# Surrogate-model predictions

* junction between GaSb0.0625As0.9375 and In0.0625Al0.4375Ga0.5As0.1875P0.8125 on Si(110): ML-HSE06 + spin-orbit coupling (remark: this method failed a lab check) conduction band lineup (second layer measured from the first layer) 0.04 eV
* LiH2At [Cmcm]: ML-r²SCAN+rVV10, without spin-orbit coupling, averaged at 300 K, over all directions average hole effective mass 1.54 m_e
* ThS2 (001) with an In (110) overlayer, lattice match 2: ML-r²SCAN+rVV10 with HSE06 band edges (remark: this method failed a lab check) electron injection barrier 0.23 eV
* Ba2PbO4 (112) with a Ti2GaN (0001) overlayer, lattice match 3: ML-r²SCAN+rVV10 with HSE06 band edges (remark: this method failed a lab check) electron injection barrier -0.31 eV
* ordered TiCuPdIn0.5Al0.5 [P-4m2]: ML-DFT-r2SCAN heat of formation -0.47 eV per atom
* ordered CdGe0.5Si0.5N2 (1 0 -1) [P21], from the bulk band edges: ML-DFT-HSE06 ionization energy 6.02 eV
* amorphous B0.8Hf0.2O1.37N0.15 on 4H-SiC: ML-r²SCAN with hybrid band edges (remark: a learned potential made the glass; this method failed a lab check) conduction band offset (insulator minus the semiconductor) 2.43 eV
* Zn6Sb2Ir2Pd [Pmma]: ML-DFT-r2SCAN heat of formation -0.26 eV per atom
* MoO3 (2 1 1) [I-43m], from the bulk band edges: ML-DFT-HSE06 ionization energy 9.56 eV
* Cr (110) contact to monolayer HfSe2: ML-r²SCAN+rVV10 ideal work of separation (unrelaxed) 1.88 J/m2
* monolayer WSi2N4 on Nb(110): ML-r²SCAN+rVV10 ideal work of separation (unrelaxed) 0.46 J/m2
* junction between MgSe0.125S0.875 and Ge0.71875Si0.28125 on InP(110): ML-HSE06 + spin-orbit coupling (remark: this method failed a lab check) conduction band lineup (second layer measured from the first layer) -0.77 eV
* Zr2O3 [Fdd2], O/Zr site exchange, charge: 0: ML-DFT-r2SCAN ΔE for site exchange of a nearby atom pair 7.95 eV
* Mo (100) grown on La2Zr2O7 (110): ML-r²SCAN+rVV10 (remark: this method failed a lab check) work of separation W_sep 1.30 J/m2
* AlN [Fm-3m], Ba on Al's site: ML-DD-RSH-CAM (remark: further charges may be stable) acceptor ionization energy (0/−1) 2.15 eV
* amorphous Si0.8Sr0.2O1.8 on GaN: ML-r²SCAN with hybrid band edges (remark: a learned potential made the glass; this method failed a lab check) conduction band offset (insulator minus the semiconductor) 3.38 eV